Estimates, from a fitted model

# ML-estimated ε_∞; ML-estimated Young's modulus [GPa]; ML-estimated band gap energy [eV]; ML-estimated linear thermal expansion coefficient [10⁻⁶/K]
zinc hexafluoroantimonate (ZnSb₂F₁₂) | 2.11, 43.5, 6.18, 21.9
ErAgI₃Br | 4.50, 22.8, 3.11, 24.6
Fe₂S₃O₈ (P6₃mc) | 3.06, 55, 3.28, 13.1
Al₀.₅₇₆In₀.₀₆₄Tl₀.₁₃Ga₀.₂₃N | 4.96, 247, 3.27, 4.5